Within ML-DFT-r2SCAN, La4O18OsSi5 (#1) is found to have a maximum spin moment within an atomic sphere of 0.94 Bohr magnetons.
Fe2Ge6Ir (#24) was studied in ML-DFT-r2SCAN, where its ρ_calc equals 8.64 g/cm3.
Within ML-DFT-r2SCAN, Co3MnSi4 (#146) is found to have a volume dependence of the magnetic moment, ∂ln m/∂ln V of 2.46.
Within ML-r2SCAN + spin-orbit coupling, BInN9Rb3Sc2U2 (#12) is found to have a conduction band spin-splitting energy of 0.0 meV.